A fitted model's guesses for possibly hypothetical materials (not simulated directly)

[ML-DFT-HSE06] C₉H₈I₃NO₂ (P1̄): estimated electronic band gap = 3.0 eV
[ML-DFT-r2SCAN] Sc₂TaWC₄ (P2/m): shear modulus G = 201 GPa
[ML-HSE06 + spin-orbit coupling] In0.125Ga0.875As0.6875P0.3125/In0.5Al0.5P on GaP(110) (remark: this method failed a lab check): band offset VBM(In₀.₁₂₅Ga₀.₈₇₅As₀.₆₈₇₅P₀.₃₁₂₅) − VBM(In₀.₅Al₀.₅P) = 0.7 eV
[ML-DFT-r2SCAN] cobalt disilicide/boron arsenide (001) metal-semiconductor junction: interfacial energy γ = 1.5 J/m²
[ML-DFT-r2SCAN] a-SiO₂/Mo₃Ta interface (remark: a learned potential made the glass): unrelaxed work of separation = 2.0 J/m²
[ML-DFT-r2SCAN] CuSb₃Au₂ (P1̄): Drude plasma frequency = 5.5 eV
[ML-DFT-r2SCAN] Sc₂SbC (R3̄m): shear modulus G = 59 GPa
[ML-DFT-r2SCAN] La₁₄Si₁₉ (R3̄c), interchange of one La atom and one Si atom, charge: 0: energy cost of swapping two nearby atoms = 3.2 eV
[ML-DFT-r2SCAN] V₂Co₃B₂ (Cmmm), (131) surface: WF = 4.5 eV
[ML-r²SCAN+U] FeVIrO6 (P42nm), (100) surface, from the bulk band edges: ionization potential (IP) = 6.8 eV
[ML-r²SCAN+rVV10] barium oxide (100) (Fm3̄m) on PaAs₂(001) (P4/nmm) (remark: this method failed a lab check): W_sep = 0.7 J/m²
[ML-DFT-r2SCAN] Ba₂Hf₂Ge₃ (Amm2), (001) surface: WF = 1.8 eV